Estimates for ideal, clean interfaces

cubic FeNi3(100)/tetragonal Y2BiO2(001) interface; ML-predicted r2SCAN+rVV10; work of separation (WoS): 2.84 J/m2
hexagonal NbSe2(0001)/tetragonal LaOBr(001) interface; ML-predicted r2SCAN+rVV10 (remark: this method failed a lab check: work of separation); work of separation (WoS): 0.22 J/m2